La8As4CS3 (R-3m)
functional: ML-r2SCAN+rVV10
interband ε2 (2 eV): 4.91

V2SiPd6 (C2/m)
functional: ML-r2SCAN meta-GGA
lowest plasma frequency: 1.85 eV

Ca3Fe2Ge4 (C2/m)
functional: ML-r2SCAN meta-GGA
resistivity times mean free path: 50.5 ×10⁻¹⁶ Ω m²

Sr2Zn2As3 (C2/m)
functional: ML-r2SCAN+rVV10
formation energy with spin-orbit coupling: -0.92 eV/atom

C10H14CdN8O2 (P-1)
functional: ML-r2SCAN with spin–orbit coupling
conduction spin splitting: 0.0 meV

Pd5Au5Si2 (C2/m)
functional: ML-r2SCAN meta-GGA
permittivity at 633 nm (ε2): 14.9

SrZnHf2O6 (Imm2)
functional: ML-HSE06 hybrid DFT
refractive index: 1.97

LaB2Sb2 (Cmcm)
functional: ML-r2SCAN+rVV10
reflectance (633 nm): 48.1 %